Machine-learning estimates for possibly hypothetical materials (not simulated directly).

| crystal | symmetry | functional | resistivity at 300 K [μΩ cm] |
|---|---|---|---|
| Ga$_2$RuSr$_2$ | C2/m | ML-r²SCAN | 75 |
| Rh$_2$RuCr | Pmm2 | ML-r²SCAN | 16.0 |
| Hf$_3$B$_4$N | R$\bar{3}$m | ML-r²SCAN | 11.2 |
| Sn$_3$Hg$_5$Ba$_2$ | Ibam | ML-r²SCAN | 82 |
| RhMg$_4$La | P$\bar{6}$2m | ML-r²SCAN | 41.0 |
| SnAgEr | P6$_3$mc | ML-PBEsol + SOC | 27.5 |
| Fe$_4$PtCa | Cmcm | ML-r²SCAN | 22.2 |
| CoGe3 | Pm-3m | ML-r²SCAN | 23.1 |
| AgZn | Pm$\bar{3}$m | ML-r²SCAN | 5.2 |
| FeIn3 | Fmmm | ML-r²SCAN | 55 |
| MgNi$_2$Sc | Fm$\bar{3}$m | ML-r²SCAN | 7.9 |
| DyZr3N2 | Cmcm | ML-r²SCAN | 48 |
| DyAu2Si2 | I4/mmm | ML-r²SCAN | 17.5 |
| Pd$_3$Ru$_3$V$_2$ | Pmmm | ML-PBEsol | 18.3 |
| SRhFe | C2/c | ML-r²SCAN | 93 |
| Sr2MoRuN6 | P2/m | ML-PBEsol | 103 |
| dizirconium carbide (Zr$_2$C) | P$\bar{6}$2m | ML-r²SCAN | 47 |
| ZrSbH | P4/nmm | ML-r²SCAN | 28.5 |
| Ti$_6$Zr$_9$Hf$_5$Sb$_{20}$ | Amm2 | ML-r²SCAN | 74 |
| LaAg2Zn | C2/c | ML-r²SCAN | 59 |
| NiRh$_4$ | I4/m | ML-PBEsol | 12.7 |
| FeB2 | P63/mmc | ML-PBEsol + SOC | 57 |
| CoTmSi | Pnma | ML-PBEsol | 69 |
| Cl2RuAl | R3m | ML-PBEsol + SOC | 55 |